These calculated values have been blurred a little, so none is exact

- GaP [F-43m], As migration by the interstitial mechanism, zinc-blende, charge -1: approximate r2SCAN energy barrier for diffusion (excluding formation) (in all three dimensions) 0.93 eV